Rough figures, taken from calculations and perturbed at random

- anatase TiO2, Cu on interstitial sites with charge +2, unpaired electrons: 1: approximate HSE06 migration energy (in all three dimensions) 1.47 eV
- Al2O3 (C2/m), interstitially diffusing Ni, q = +2, θ-phase, unpaired electrons: 2: approximate r2SCAN migration energy (along [0 1 0]) 0.85 eV
- HfZrO4 (Pc), In migration by the interstitial mechanism, ordered ferroelectric, charge +1: approximate r2SCAN kinetic barrier to long-range diffusion (along [1 0 0]) 1.52 eV